Output of a DFT surrogate for materials that may not exist (not first-principles results).

| Crystal | Theory | Remark | Static dielectric constant ε_0 |
|---|---|---|---|
| glassy Y–Ta–Al–O (15.9 at.% Y, 13.8 at.% Ta, 4.8 at.% Al and 65.5 at.% O) | ML-DFT-r2SCAN | a learned potential made the glass | 18.0 |
| melt-quenched amorphous SiBAlZrOxNy (Si:B:Al:Zr = 61:30:4:5, O:N = 60:40) | ML-DFT-r2SCAN | a learned potential made the glass | 5.81 |
| melt-quenched amorphous Ge0.25Sb0.16Se0.08S0.51 | ML-DFT-r2SCAN | a learned potential made the glass | 12.9 |
| melt-quenched amorphous ZrLaOxNy (Zr:La = 57:43, O:N = 24:76) | ML-DFT-r2SCAN | a learned potential made the glass | 29.0 |
| melt-quenched amorphous Ge0.37Se0.63 | ML-DFT-r2SCAN | a learned potential made the glass | 10.4 |
| melt-quenched amorphous Zr0.6Zn0.22Ta0.18O1.87 | ML-DFT-r2SCAN | a learned potential made the glass | 22.0 |
| amorphous Si44Sn29Te27 | ML-DFT-r2SCAN | a learned potential made the glass | 23.5 |
| melt-quenched amorphous Zn0.69N0.31 (2.563 g/cm3) | ML-DFT-r2SCAN | a learned potential made the glass | 17.4 |
| melt-quenched amorphous Nb0.37Ta0.34W0.29O2.645 | ML-DFT-r2SCAN | a learned potential made the glass | 17.1 |
| melt-quenched amorphous Si0.85Zr0.15O2 | ML-DFT-r2SCAN | a learned potential made the glass | 4.92 |
| melt-quenched amorphous AlSiOxNy (Al:Si = 78:22, O:N = 50:50) | ML-DFT-r2SCAN | a learned potential made the glass | 9.2 |
| melt-quenched amorphous Mo0.32Si0.68 (2.454 g/cm3) | ML-DFT-r2SCAN | a learned potential made the glass | 19.0 |